Machine-learning estimates for known or invented materials (not simulated directly):

According to ML-r²SCAN, AlAsTe (Pca2₁, no. 29) has a Tr(κL)/3 of the isotopically pure material at 300 K (BTE, r2SCAN functional) of 8.0 W/m-K. At the ML-r²SCAN level, Y₃BTeS₃O₅ (C222, no. 21) (at a temperature of 300 K) shows an isotopically pure κph of 2.07 W/m-K. According to ML-r²SCAN, RuAl₂ (I4/mmm, no. 139) (at a temperature of 300 K) has an isotopically pure κph of 25.4 W/m-K. According to ML-r2SCAN+rVV10, RbCuS₄ (P2₁2₁2₁, no. 19) (at a temperature of 300 K) has an isotopically pure κph of 0.79 W/m-K. According to ML-r²SCAN, BeUO₄ (R3, no. 146) (at a temperature of 300 K) has an isotopically pure κph of 6.4 W/m-K. According to ML-r²SCAN, ordered Ba₀.₇₅Sr₀.₂₅NbF₇ (P1̄, no. 2) (at a temperature of 300 K) has an isotopically pure κph of 0.69 W/m-K. At the ML-r²SCAN level, Ba₃Ra₄Ru₂Se₄O₉ (P1̄, no. 2) (at a temperature of 300 K) shows an isotopically pure κph of 0.79 W/m-K. At the ML-r²SCAN level, ordered InGa₀.₅Al₀.₅O₃ (Cm, no. 8) shows a Tr(κL)/3 of the isotopically pure material at 300 K (BTE, r2SCAN functional) of 12.4 W/m-K. According to ML-r2SCAN+rVV10, K2Li3Nd3HgTe7 (R-3m) (at 300 K) has an isotopically pure κph of 1.36 W/m-K. At the ML-r2SCAN+rVV10 level, Sr4In2Te2Se5 (P4/mbm) (at 300 K) shows an isotopically pure κph of 1.05 W/m-K. At the ML-r2SCAN+rVV10 level, germanium selenide (Pnma, no. 62) (at a temperature of 300 K) shows an isotopically pure κph of 4.6 W/m-K. At the ML-r²SCAN level, LiBaAs (Pnma, no. 62) (at a temperature of 300 K) shows an isotopically pure κph of 1.94 W/m-K. At the ML-r²SCAN level, HO2 (Pnnm) (at 300 K) shows an isotopically pure κph of 7.4 W/m-K. At the ML-r2SCAN+rVV10 level, AgCuIn₂Te₂Li₂ (Cmm2, no. 35) (at a temperature of 300 K) shows an isotopically pure κph of 0.97 W/m-K. According to ML-r²SCAN, NaMgRhF₆ (P3̄1c, no. 163) (at a temperature of 300 K) has an isotopically pure κph of 3.7 W/m-K. According to ML-r²SCAN, AgBi₂NbO₆ (C2/m, no. 12) (at a temperature of 300 K) has an isotopically pure κph of 1.46 W/m-K. According to ML-r²SCAN, cadmium chromium sulfide (P3₁, no. 144) (at a temperature of 300 K) has an isotopically pure κph of 4.8 W/m-K. At the ML-r2SCAN+rVV10 level, RbYCuCl₅ (P4, no. 75) (at a temperature of 300 K) shows an isotopically pure κph of 0.54 W/m-K. At the ML-r²SCAN level, CdSi₂O₅ (P1̄, no. 2) (at a temperature of 300 K) shows an isotopically pure κph of 3.3 W/m-K. According to ML-r²SCAN, Ca₆Sc₄Ta₃Al₃O₂₄ (P4̄2c, no. 112) (at a temperature of 300 K) has an isotopically pure κph of 3.04 W/m-K. According to ML-r²SCAN, Ca2ZrSiGe2O10 (P-1) (at 300 K) has an isotopically pure κph of 2.93 W/m-K. According to ML-r²SCAN, CaZrGe₂O₇ (C2, no. 5) (at a temperature of 300 K) has an isotopically pure κph of 2.09 W/m-K. At the ML-r²SCAN level, SrLaSbTe (R3m, no. 160) shows a Tr(κL)/3 of the isotopically pure material at 300 K (BTE, r2SCAN functional) of 5.9 W/m-K. At the ML-r2SCAN+rVV10 level, germanium monoxide (Pmn2₁, no. 31) (at a temperature of 300 K) shows an isotopically pure κph of 14.7 W/m-K.